# A fitted model's guesses for known or invented materials (not simulated directly)

ML-HSE06 gives Ga2Fe3Mo3N8 in I4mm, tetragonal an estimated band-gap energy of 0.00 eV.
ML-HSE06 gives C14H14CoN2O8 in P-1, triclinic an estimated band-gap energy of 3.29 eV.
ML-HSE06 gives La6AlSn in P4/mmm, tetragonal an estimated band-gap energy of 0.00 eV.
ML-HSE06 predicts that Li7ThGa2S5 in Cc, monoclinic has an estimated band-gap energy of 1.11 eV.
ML-HSE06 predicts that CsNaSn9(PO4)6F2 in P-1, triclinic has an estimated band-gap energy of 3.80 eV.
ML-HSE06 predicts that Ca2MgSbN in P4/mmm, tetragonal has an estimated band-gap energy of 0.04 eV.
ML-HSE06 predicts that Ba4AlNbO8 in Cmmm has an estimated band-gap energy of 4.06 eV.
ML-HSE06 gives BiMn2InO6 in R3, rhombohedral an estimated band-gap energy of 1.04 eV.